Surrogate-model predictions

- monoclinic HfO2, W occupying one Hf site and substitutional Se on the O site side by side: ML-predicted HSE06 (remark: shallow levels aren't counted) E_C − ε(+2/+1) 2.87 eV